# Surrogate-model predictions (not calculations)

LiSiB(10-10) surface (space group P63mc) by ML-r2SCAN -> ionization potential 2.6 eV
Ac6SiGe2Te9Se3 (space group C2/m) by ML-HSE06 -> predicted band gap 1.3 eV
Rb2Y2PaS6 (space group C2/m) by ML-r2SCAN -> mean lattice thermal conductivity with one isotope of each element at 300 K by the Boltzmann equation in r2SCAN 2.3 W/(m K)
K3Na2Gd4Hg2I15 (space group P63/mmc) by ML-r2SCAN -> electronic permittivity by r2SCAN 4.2
Sr3P2S8(0001) surface (space group P-3m1) by ML-RPBE -> adsorption energy of H by RPBE 1.1 eV
Au3Zr/ZrO2, with 4.5 O/nm² at the interface by ML-r2SCAN (remark: a learned potential made the glass) -> unrelaxed work of separation 4.1 J/m²
ScSi2 (space group P-3m1) by ML-r2SCAN, quasi-harmonic to first order -> mean linear thermal expansion at 300 K by r2SCAN 11 10⁻⁶/K
KxNa1−xSbO3 (x = 0.5)/PbTiO3 heterojunction, coherently strained to (001)-oriented SrZrO3 by an ML model of a dielectric-dependent hybrid + SOC (remark: this method failed a lab check) -> hole barrier from the first layer into the second -1.3 eV